Predictions of a model fitted to DFT for possibly hypothetical materials (not calculations)

## 1L WSi₂N₄ on a TiN (110) electrode
ML-r²SCAN+rVV10 with HSE06 band edges results
remark: this method failed a lab check
Schottky barrier to the conduction band: 0.11 eV

## (112̄3)-oriented Ba₃Si₄As₆ surface (R3̄c, no. 167), from the bulk band edges
ML-r2SCAN meta-GGA results
VBM depth below vacuum: 4.03 eV